SrNi3Ge2 (P6/mmm); ML-DFT (r2SCAN); reflectivity (633 nm): 53.9 %